Estimates, from a fitted model

For each compound: ML-estimated thermal conductivity [W/(m K)]; ML-estimated atomic volume [Å³ per atom]; ML-estimated Debye temperature [K]; ML-estimated shear modulus [GPa]; ML-estimated bulk modulus B [GPa]
Ba₃PN, 1.06 29.9 180 17 34.7
Al₂CaTe₄ [I-4, no. 82], 1.14 31.3 190 16 27.6
LiCsSe [Pnma, no. 62], 0.94 29.5 190 12 20.3
As₁₂Co₄Tb, 3.68 16.88 390 80 124
ScI₃, 1.24 38.3 130 9 13.9
ZrNiSn₀.₅C₀.₅, 14.5 15.18 370 75 156
Zn₂NCl₀.₃₉I₀.₆₁, 2.70 18.80 280 31 71
OsBa₂SrO₆, 1.76 15.52 310 41 119
CaGeN₂, 13.4 13.22 510 64 126
Ag₃Ni₂Cs₅Br₆Cl₆, 0.361 30.3 130 7.1 18.3
Al2FeS4, 2.80 19.05 370 30 59
Cu₃BeTe₄, 18.9 23.5 200 17 59
TiCaS₃, 1.00 20.1 370 34 71
SiCu₃S₄, 2.67 17.48 340 31 95
AuRb₃Se₂, 0.87 38.6 120 6.4 16.4
SbBO₄, 26.0 11.00 500 64 85
NaBPb₃Cl₁₆, 0.57 29.2 140 5.2 13.3
SrPNO₄, 2.10 13.55 380 27 56
Li2LuFeF8, 2.76 11.69 390 33 68
W₂Bi₃Na₂RbO₁₂, 0.96 15.13 280 31 57
GdLiSe₂, 1.81 23.7 240 25 42.5
NbAl₁.₄₁Cu₀.₅₉, 26.0 15.30 510 100 158
Dy2Se3, 1.48 25.4 230 33 71
Al₉Sm₃CaO₁₉, 3.53 10.39 690 110 187